Surrogate-model predictions

Formula	Space group	System	Functional	Result
ordered Hf<sub>0.5</sub>Zr<sub>0.5</sub>O<sub>2</sub>	Pc, No. 7	B<sub>Hf</sub>-F<sub>O</sub> associate, modeled as an ordered alloy	estimated HSE06	E<sub>bind</sub> (> 0 is attractive) for (B<sub>Hf</sub>–F<sub>O</sub>) (q = +2) formed from B<sub>Hf</sub> (q = +1) + F<sub>O</sub> (q = +1) 0.56 eV
ZrSiO<sub>4</sub> (zirconium(IV) silicate)	I4<sub>1</sub>/amd, No. 141	Cu<sub>Zr</sub>-N<sub>O</sub> associate	ML-estimated HSE06	E<sub>bind</sub> (> 0 is attractive) for (Cu<sub>Zr</sub>–N<sub>O</sub>) (q = +4) formed from Cu<sub>Zr</sub> (q = 0) + N<sub>O</sub> (q = +4) 3.88 eV
zinc-blende indium monophosphide	F-43m, No. 216	Ba<sub>In</sub>-Na<sub>In</sub> associate	ML-HSE06	E<sub>bind</sub> (> 0 is attractive) for (Ba<sub>In</sub>–Na<sub>In</sub>) (q = -1) formed from Ba<sub>In</sub> (q = 0) + Na<sub>In</sub> (q = -1) 0.73 eV
c-boron nitride	-	Ca<sub>B</sub>-La<sub>B</sub> associate	ML-HSE06	E<sub>bind</sub> (> 0 is attractive) for (Ca<sub>B</sub>–La<sub>B</sub>) (q = +1) formed from Ca<sub>B</sub> (q = 0) + La<sub>B</sub> (q = +1) 1.54 eV
anatase (titanium(IV) oxide)	-	N<sub>O</sub>-Cu<sub>i</sub> associate	ML-estimated HSE06	E<sub>bind</sub> (> 0 is attractive) for neutral defects 2.41 eV
bixbyite diindium trioxide	Ia-3, No. 206	Al<sub>In</sub>-B<sub>In</sub> associate	surrogate HSE06	E<sub>bind</sub> (> 0 is attractive) for (Al<sub>In</sub>–B<sub>In</sub>) (q = 0) formed from Al<sub>In</sub> (q = 0) + B<sub>In</sub> (q = 0) 0.02 eV
monoclinic hafnium(IV) oxide	-	Ta<sub>Hf</sub>-Cu<sub>i</sub> associate	surrogate HSE06	E<sub>bind</sub> (> 0 is attractive) for (Ta<sub>Hf</sub>–Cu<sub>i</sub>) (q = +3) formed from Ta<sub>Hf</sub> (q = +1) + Cu<sub>i</sub> (q = +2) -0.36 eV
wurtzite AlN	P63mc	Br on N's site next to O on N's site	ML-predicted HSE06	E<sub>bind</sub> (> 0 is attractive) for (Br<sub>N</sub>–O<sub>N</sub>) (q = +3) formed from Br<sub>N</sub> (q = +2) + O<sub>N</sub> (q = +1) -0.89 eV